Predictions of a model fitted to DFT for known or invented materials.

Calculations on Cs₄CaF₆ (R3̄c) with ML-r2SCAN+rVV10 yield a bulk modulus of 29.3 GPa.

Calculations on Ti₂NbSb (P4/mmm) with ML-r2SCAN yield a bulk modulus of 140 GPa.

Calculations on Mn₂H₃I (P3̄m1) with ML-r2SCAN+rVV10 yield a bulk modulus of 32.1 GPa.

Calculations on CsAg₃Zn₂ (P6/mmm) with ML-r2SCAN yield a bulk modulus of 45.9 GPa.

With ML-r2SCAN+rVV10, we obtain for La₂GaO₂Cl (P4/nmm) a bulk modulus of 64 GPa.

Calculations on ordered Hf₀.₅Ti₀.₅Ga (P3m1) with ML-r2SCAN yield a bulk modulus of 124 GPa.

With ML-r2SCAN, we obtain for Ca₅Al₂Sb (I4/mcm) a bulk modulus of 34.0 GPa.

Calculations on C₅H₉GaO₂PbS (P2₁) with ML-r2SCAN+rVV10 yield a bulk modulus of 15.9 GPa.

With ML-r2SCAN+U, we obtain for Na₂Li₂Cd₂CoGeO₈ (P1̄) a bulk modulus of 83 GPa.

With ML-r2SCAN+U, we obtain for LaYV₂CdO₉ (C2/m) a bulk modulus of 107 GPa.

With ML-r2SCAN+U, we obtain for NaYSrWO6 (P21) a bulk modulus of 126 GPa.

With ML-r2SCAN+U, we obtain for Hf₃Zr₂FeO₈ (Fmmm) a bulk modulus of 184 GPa.

With ML-r2SCAN+U, we obtain for Ba2TbMoO6 (C2/m) a bulk modulus of 144 GPa.

Calculations on Y₇Mg₇Zn₉Fe₄Pd₁₄ (R3m) with ML-LDA yield a bulk modulus of 115 GPa.

With ML-r2SCAN, we obtain for SbV₅HgBi (Cmcm) a bulk modulus of 69 GPa.

With ML-r2SCAN+rVV10, we obtain for CaV₂Co₂TeP₂ (P1̄) a bulk modulus of 96 GPa.